Estimates, from a fitted model

# ML-estimated band gap [electronvolts]; ML-estimated bulk modulus [GPa]; ML-estimated rigidity modulus [GPa]
Ge0.8TePb0.2 = 0.52, 34, 16.7
As0.59P0.41 (space group Cmce) = 0.14, 30, 21.1
Sc2Ga3Bi5Te3O24 = 3.22, 120, 54
GaAs0.96N0.04 = 1.23, 76, 47.0
Ba2Eu0.4Nd0.6NbO6 = 3.29, 130, 60
Fe1.84Cu0.16O3 (space group R-3c, No. 167) = 2.12, 200, 74
Cu1.98HgPd0.02I4 = 1.89, 21, 9.2
Bi0.7Mo0.3I = 0.66, 19, 9.0